ML estimates for real and hypothetical materials (not first-principles results).

When an In$_{0.1875}$Al$_{0.8125}$P/In$_{0.1875}$Ga$_{0.8125}$P$_{0.6875}$Sb$_{0.3125}$ heterostructure (substrate: Al$_{0.875}$Ga$_{0.125}$P(110)) is calculated with ML-HSE06 with spin–orbit coupling (remark: this method failed a lab check), the electron barrier from the first layer into the second is 0.12 eV.
We ran ML-r2SCAN on the Pd host with Zn solute at T = 600 K and found that its free energy of segregation to grain boundaries is -0.11 eV.
When a β-AlGaO$_{3}$/β-Al$_{0.25}$In$_{0.25}$Ga$_{1.5}$O$_{3}$ heterostructure (substrate: β-Al$_{0.25}$Ga$_{1.75}$O$_{3}$(010)) is calculated with an ML model of a dielectric-dependent hybrid with spin–orbit coupling (remark: this method failed a lab check), the hole barrier from the first layer into the second is -0.03 eV.
We ran ML-r²SCAN with HSE06 band edges on GaN (10$\bar{1}$0) contacted by Hf (remark: this method failed a lab check) and found that its electron barrier is 0.67 eV.
When a dilute Au solute in bcc Mo is calculated with ML-r2SCAN, the heat of solution from its element is 1.25 eV.
We ran ML-r²SCAN+rVV10 on AgScSnSe4 [Imma] (remark: without LO-TO splitting) and found that its highest zone-center phonon frequency is 272 cm-1.
We ran ML-r²SCAN with HSE06's shift on glassy AlMgON (39.1 at.% Al, 3.4 at.% Mg, 48.3 at.% O and 9.2 at.% N) (remark: a learned potential made the glass; this method failed a lab check) and found that its estimated Tauc gap is 4.76 eV.
We ran ML-r2SCAN on Mg6GaS8 [Fm-3m] and found that its plasma frequency is 1.84 eV.
We ran ML-r2SCAN on CeRh [Cmcm] and found that its shear modulus is 18.7 GPa.
We ran ML-r²SCAN+rVV10 with HSE06 band edges on Pm-3m K3AuO(110) on P-3m1 HfS2(0001) and found that its valence offset (film less substrate) is 1.07 eV.
We ran ML-r²SCAN+rVV10 on Sr4Zn2As2Se3 [P63/mmc] and found that its bulk modulus is 52 GPa.
We ran ML-r²SCAN+rVV10 on Rh(001) on TaN-ended Ta2N(10−11) (ε-Fe2N structure) (remark: this method failed a lab check) and found that its work of separation is 4.22 J/m².
We ran ML-r²SCAN+rVV10 on Nb2SiSb2 [P4/mbm] and found that its plasma frequency is 2.69 eV.
When the (011) surface of C$_{6}$H$_{6}$BrN$_{5}$ [P2$_{1}$] is calculated with ML-r²SCAN+rVV10, the ionization energy is 6.17 eV.
When Ba4Sr3In15 [Amm2] is calculated with ML-r2SCAN, the estimated band gap is 0.00 eV.
We ran ML-r²SCAN+U+rVV10 on Bi3SbH8I12 [P2/c] and found that its formation energy is -0.32 eV/atom.
We ran an ML model of a dielectric-dependent hybrid with spin–orbit coupling on a β-Ga$_{2}$O$_{3}$/β-Al$_{1.5}$Ga$_{0.5}$O$_{3}$ heterostructure (substrate: β-Al$_{0.75}$Ga$_{1.25}$O$_{3}$(001)) (remark: this method failed a lab check) and found that its hole barrier from the first layer into the second is 0.29 eV.
We ran ML-HSE06 with spin–orbit coupling on a Si$_{0.46875}$Ge$_{0.53125}$/Ge heterostructure (substrate: Si$_{0.5}$Ge$_{0.5}$(001)) (remark: this method failed a lab check) and found that its hole barrier from the first layer into the second is -0.50 eV.
We ran ML-HSE06 with spin–orbit coupling on In0.6875Ga0.3125As/In0.6875Al0.0625Ga0.25P on GaAs(001) (remark: this method failed a lab check) and found that its electron barrier from the first layer into the second is 0.57 eV.
We ran ML-r2SCAN on melt-quenched amorphous Zr-Cu-Al-Si (24 at.% Cu, 18 at.% Al and 12 at.% Si, balance Zr) (remark: a learned potential made the glass; the modulus is about 15% above a fully relaxed glass's) and found that its Young's modulus is 108 GPa.
When the (100) surface of BiNbO$_{4}$ [Pnma] is calculated with ML-r2SCAN, the ionization energy is 6.54 eV.
When BiO(NO3) [Aem2] is calculated with ML-r²SCAN+rVV10, the formation energy is -0.79 eV/atom.
We ran ML-r2SCAN on AgMg$_{6}$VMo$_{5}$O$_{24}$ [P1] and found that its mean electron effective mass is 20.8 m_e.
When defect chalcopyrite HgAl$_{2}$S$_{4}$ is calculated with ML-r2SCAN, the electronic permittivity by r2SCAN is 5.24.